# Estimates from a network trained on simulations for known or invented materials (not first-principles results)

Pb2PtInO6 (No. 166) / ML-HSE06 / estimated E_gap 0.00 eV
In0.9375Ga0.0625As/GaAs0.1875Sb0.8125 heterojunction on GaSb(110) / ML-HSE06 + spin-orbit coupling (remark: this method failed a lab check) / hole barrier from In0.9375Ga0.0625As into GaAs0.1875Sb0.8125 -0.53 eV